All results below come from a machine-learned surrogate that estimates what the named method would give; none is a calculation or measurement. Some random noise has been added.

The value we adopt for the ML-r2SCAN+rVV10 work of adhesion (energy per area to part the interface into relaxed surfaces, leaving the impurity where the energy is lower) of Pt(111) on YOF(0001) (rhombohedral oxyfluoride structure) with 4.6e14 C atoms per square centimetre trapped beneath the film (remark: this method failed a lab check: a work of adhesion's change between two substrates) is about 0.4 J/m².
Turning to an interface between Ni3Ge and Si(111) containing substitutional Bi (remark: an idealized interface), the ML-r2SCAN bulk-to-interface segregation energy amounts to -0.4 eV.
The segregation energy (minimum dopant energy over interface sites minus its energy within the semiconductor) that ML-r2SCAN assigns to Te occupying one Ge site at the interface of ScGe on Ge(111) (remark: an idealized interface) is -2.0 eV.
Estimated total cluster binding energy for the vacancy-dopant cluster B3AlV in Ge (Fd-3m) (remark: all defects neutral) (ML-HSE06): 0.4 eV.
With the ML-r2SCAN functional, the relaxed work of separation (impurity left on the energetically preferred surface) for anti-CdI2-type Ta2C(01-11) coated with Sb(0001), with 1.4e15 Zr atoms per square centimetre at the boundary (remark: not checked against measurements) works out to 2.7 J/m2.
For Co at a site normally held by Ge paired with interstitial Fe at nearest-neighbour distance in SiGe (F-43m), the neutral-state binding energy expected from ML-HSE06 is 2.05 eV.
With exchange and correlation described by ML-HSE06, the neutral-state binding energy for Hf on the Zr sublattice and a single As atom replacing O in adjacent positions in the ZrSiO4 (I41/amd) lattice is about -0.7 eV.
When a vacancy decorated with one Zn and one As on adjacent substitutional sites in silicon is treated with ML-HSE06, the total neutral-cluster binding energy is 3.6 eV.
If ML-r2SCAN+rVV10 is used for Au(001) deposited over 1/4 ML of Al on β-gallia-type Ga2O3(010) (remark: this method failed a lab check: a work of adhesion's change between two substrates), the resulting film-substrate work of separation (including relaxation, with the impurity remaining on the surface where it is more stable) is about 2.1 J/m2.
We consider the Cu(001)/zircon-type HfSiO4(101) interface with O at 6.0 atoms per nm² (remark: this method failed a lab check: a work of adhesion's change between two substrates), for which the ML-r2SCAN+rVV10 interfacial work of separation (both surfaces relaxed, impurity retained by the one that binds it more strongly) is about 1.1 J/m².
Question: For a single Zr interstitial trapped by the Sn4V cluster in silicon, what is the interstitial binding energy (relative to the existing neutral cluster and a distant neutral interstitial, positive if bound) in ML-HSE06? Answer: 1.10 eV.
For the segregation energy (negative when the best interface site is more stable than a site inside the semiconductor) for amorphous Al0.9Mg0.1O1.45 on SiGe(001) with a substitutional S atom at the interface (remark: an idealized interface; a learned potential made the glass), the ML-r2SCAN value is about -1.4 eV.
In this work, the binding energy (cost of moving the two defects far apart, all species neutral) for SiGe (F-43m) with one Zn atom in an interstitial position sitting right next to the Au interstitial at the ML-HSE06 level is 1.2 eV.
Property: binding energy (energy released when two neutral defects form a neutral pair); system: H substituting for O and an extra S atom between lattice sites side by side in SnO (P4/nmm); ML-HSE06 value: about 0.8 eV.
ML-r2SCAN puts the relaxed separation work (lower of the values for leaving the impurity on the film or on the substrate) for Sn(100) on C40-type TaSi2(10-11) with a sheet density of 9.9e14 Mn atoms per cm² trapped beneath the film (remark: not checked against measurements) at 2.3 J/m².
Based on ML-HSE06, the defect-pair binding energy for Li at a site normally held by Zn and Re occupying one Ga site side by side in crystalline InGaZnO4, with Ga and Zn ordered in rows (remark: all defects neutral) is estimated at 1.6 eV.
ML-HSE06 predicts the binding energy (cost of moving the two defects far apart, all species neutral) for a defect pair in SiGe, ordered as zinc blende (the real alloy is random) with interstitial Mn next to the Mg_Si substitutional defect to be about 2.0 eV.
Here the complex binding energy (sum of the two neutral formation energies minus that of the neutral pair) for the 1NN complex of the Y-on-Ge substitution with interstitial Ru in germanium is given by ML-HSE06 as 2.3 eV.
